(0 1 0)-oriented Li2Mg3Al2SnS8 surface (space group Cc) by ML-r2SCAN -> E_vac − E_VBM 5.6 eV
(0 0 1)-oriented Tb2SnS4 surface (space group P2/m) by ML-r2SCAN (remark: 4f levels left out) -> E_vac − E_VBM 5.2 eV
(11-20)-oriented Ge5OSe4 surface (space group P-3) by ML-r2SCAN -> E_vac − E_VBM 5.0 eV
(0001)-oriented NdBiO3 surface (space group R-3) by ML-r2SCAN (remark: 4f levels left out) -> E_vac − E_VBM 4.4 eV
MgZnW2O8 (space group P2/c), (100) surface by ML-r2SCAN+rVV10 -> E_vac − E_VBM 6.9 eV
(0 1 0)-oriented Bi2GeS5 surface (space group Cmc2_1) by ML-r2SCAN+rVV10 -> E_vac − E_VBM 6.2 eV
MgBeH4 (space group I41/amd), (211) surface by ML-r2SCAN -> E_vac − E_VBM 6.6 eV
(0 0 1)-oriented PrBi2O4Br surface (space group P4/mmm) by ML-r2SCAN+rVV10 (remark: 4f levels left out) -> E_vac − E_VBM 7.0 eV
Cs2Tl8SbBr21 (space group Cc), (010) surface by ML-r2SCAN+rVV10 -> E_vac − E_VBM 6.4 eV
(11-20)-oriented Mg2GeTa2O9 surface (space group R3c) by ML-r2SCAN -> E_vac − E_VBM 7.5 eV
(01-16)-oriented Nd6O7Se2 surface (space group P-3m1) by ML-r2SCAN (remark: 4f levels left out) -> E_vac − E_VBM 4.5 eV
CaAgCuCl4 (space group P4/mmm), (112) surface by ML-r2SCAN+D4 -> E_vac − E_VBM 5.2 eV